Estimates for ideal, clean interfaces

estimated r2SCAN+rVV10 predicts that hexagonal Co(0001) on Tl(10-11) has a work per unit area to separate the interface into two free surfaces of 1.97 J m⁻².

estimated r2SCAN+rVV10 predicts that MgI2(01-11) on Cs2S3(010) has a work per unit area to separate the interface into two free surfaces of 0.29 J m⁻².

estimated r2SCAN+rVV10 predicts that Er(0001) on ZrB12(111) has a work per unit area to separate the interface into two free surfaces of 4.92 J m⁻².

estimated r2SCAN+rVV10 predicts that Be(0001) on ZnSb(010) (remark: this method failed a lab check: work of separation) has a work per unit area to separate the interface into two free surfaces of 1.39 J m⁻².

estimated r2SCAN+rVV10 gives AuSn(10-10) on LiI(111) (remark: this method failed a lab check: work of separation) a work per unit area to separate the interface into two free surfaces of 0.37 J m⁻².

estimated r2SCAN+rVV10 gives CaMg2As2(0001) on CsICl2(01-12) a work per unit area to separate the interface into two free surfaces of 0.54 J m⁻².

estimated r2SCAN+rVV10 gives Fm-3m CoO(100) on P4/nmm LaOCl(001) a work per unit area to separate the interface into two free surfaces of 0.54 J m⁻².

estimated r2SCAN+rVV10 gives Mg3Sb2(0001) on NaCl(110) a work per unit area to separate the interface into two free surfaces of 0.59 J m⁻².

estimated r2SCAN+rVV10 predicts that Mo5Ge3(110) on Mo3Te4(10-11) has a work per unit area to separate the interface into two free surfaces of 1.92 J m⁻².

estimated r2SCAN+rVV10 predicts that LaH2(111) on NaCl(110) (remark: this method failed a lab check: work of separation) has a work per unit area to separate the interface into two free surfaces of 0.44 J m⁻².

estimated r2SCAN+rVV10 predicts that Cr(110) on Y2Si2O7(111) (thortveitite structure) (remark: this method failed a lab check: a work of adhesion's change between two substrates) has a reversible work per unit area to separate the interface into two free surfaces of 1.58 J m⁻².

estimated r2SCAN+rVV10 predicts that NiSi(001) on LuS(100) has a work per unit area to separate the interface into two free surfaces of 1.95 J m⁻².

estimated r2SCAN+rVV10 predicts that V2C(110) on Mo3Ga(110) has a work per unit area to separate the interface into two free surfaces of 6.46 J m⁻².

estimated r2SCAN+rVV10 gives Pmn21 WTe2(001) on I41/amd WB(112) a work per unit area to separate the interface into two free surfaces of 0.97 J m⁻².

estimated r2SCAN+rVV10 predicts that OsP2(010) on trigonal La2O3(0001) has a work per unit area to separate the interface into two free surfaces of 1.11 J m⁻².

estimated r2SCAN+rVV10 predicts that I4/mcm TiSb2(101) on Pnnm NiSb2(010) has a work per unit area to separate the interface into two free surfaces of 1.24 J m⁻².

estimated r2SCAN+rVV10 gives In4Te3(010) on AcOBr(001) a work per unit area to separate the interface into two free surfaces of 0.2 J m⁻².

estimated r2SCAN+rVV10 predicts that Ca(111) on Zr-ended SrZrO3(010) (orthorhombic perovskite structure) (remark: this method failed a lab check: a work of adhesion's change between two substrates) has a reversible work per unit area to separate the interface into two free surfaces of 1.2 J m⁻².

estimated r2SCAN+rVV10 gives Al(110) on BAs(110) (remark: this method failed a lab check: work of separation) a work per unit area to separate the interface into two free surfaces of 1.69 J m⁻².

estimated r2SCAN+rVV10 predicts that LaCuO2(01-12) on La2O2Te(101) has a work per unit area to separate the interface into two free surfaces of 0.75 J m⁻².

estimated r2SCAN+rVV10 gives Ti(0001) on Y-ended aluminium diboride-type YB2(0001) (remark: this method has passed no lab check, and failed one on pairs that react) a reversible work per unit area to separate the interface into two free surfaces of 2.79 J m⁻².

estimated r2SCAN+rVV10 gives WB(001) on LaN(100) (remark: this method failed a lab check: work of separation) a work per unit area to separate the interface into two free surfaces of 1.56 J m⁻².

estimated r2SCAN+rVV10 predicts that MgPd(111) on FeRh(110) has a work per unit area to separate the interface into two free surfaces of 2.97 J m⁻².

estimated r2SCAN+rVV10 gives TiSi2(021) (Cmcm) on MnIr(112) a work per unit area to separate the interface into two free surfaces of 4.01 J m⁻².

estimated r2SCAN+rVV10 gives P-6m2 WN(10-10) on P63/mmc MnSb(10-11) a work per unit area to separate the interface into two free surfaces of 1.3 J m⁻².

estimated r2SCAN+rVV10 gives Ir3Ge7(110) on Ag(110) a work per unit area to separate the interface into two free surfaces of 1.88 J m⁻².

estimated r2SCAN+rVV10 predicts that Cmcm Nb2B3(010) on Cmcm BaPdS2(010) (remark: this method failed a lab check: work of separation) has a work per unit area to separate the interface into two free surfaces of 2.27 J m⁻².

estimated r2SCAN+rVV10 gives TiN(001) on CrB-type TaB(111) (remark: this method has passed no lab check, and failed one on pairs that react) a reversible work per unit area to separate the interface into two free surfaces of 2.4 J m⁻².

estimated r2SCAN+rVV10 predicts that Pt2Si3(0001) on LiGa(111) has a work per unit area to separate the interface into two free surfaces of 1.85 J m⁻².

estimated r2SCAN+rVV10 predicts that TbMg(111) on Ge(111) (remark: this method failed a lab check: work of separation) has a work per unit area to separate the interface into two free surfaces of 2.52 J m⁻².

estimated r2SCAN+rVV10 gives Ce(111) on anti-anatase-type Mo2N(100) (remark: this method has passed no lab check, and failed one on pairs that react) a reversible work per unit area to separate the interface into two free surfaces of 3.21 J m⁻².

estimated r2SCAN+rVV10 predicts that Ca(111) on V-ended V2AlC(0001) (211 MAX structure) (remark: this method has passed no lab check, and failed one on pairs that react) has a reversible work per unit area to separate the interface into two free surfaces of 2.29 J m⁻².